Estimates for ideal, clean interfaces

## CuPd(110) on NaF(110) (rock salt structure)
ML-estimated r2SCAN+rVV10 results
remark: this method failed a lab check: a work of adhesion's change between two substrates
work of separation: 0.66 J/m2

## Pm-3m Pd3Sn(110) on Pnnm CrB4(101)
ML-estimated r2SCAN+rVV10 results
work of separation: 3.18 J/m2

## P-43m Cu3TaS4(110) on F-43m ZnS(110)
ML-estimated r2SCAN+rVV10 results
work of separation: 0.81 J/m2

## Fd-3m Ge (110)/Fm-3m RbF (100)
ML-estimated r2SCAN+rVV10 results
work of separation: 0.25 J/m2

## R-3m Pt3Te4 (0001)/C2/m CuAl (001)
ML-estimated r2SCAN+rVV10 results
work of separation: 1.19 J/m2

## Im-3m Li (110)/I4/mmm NbGa3 (112)
ML-estimated r2SCAN+rVV10 results
work of separation: 1.9 J/m2

## Fm-3m VN(100) on P-4m2 AlGaAs2(001) [zincblende (100)]
ML-estimated r2SCAN+rVV10 results
remark: this method failed a lab check: work of separation
work of separation: 1.13 J/m2

## P-3m1 Sc2C (0001)/P-3m1 Tm2O2S (0001)
ML-estimated r2SCAN+rVV10 results
remark: this method failed a lab check: work of separation
work of separation: 2.74 J/m2

## Fm-3m PtIn2(111) on Fm-3m Cu(100)
ML-estimated r2SCAN+rVV10 results
work of separation: 2.08 J/m2

## P4_132 Ta3Al2C (110)/Fm-3m Tl2PtCl6 (110)
ML-estimated r2SCAN+rVV10 results
remark: this method failed a lab check: work of separation
work of separation: 1.74 J/m2

## P63/mmc Hf3Al3C5(0001) on Cmcm CrB(010)
ML-estimated r2SCAN+rVV10 results
work of separation: 4.07 J/m2

## P6/mmm LaCu2 (0001)/P6_3/m Ti3Se4 (11-20)
ML-estimated r2SCAN+rVV10 results
work of separation: 1.4 J/m2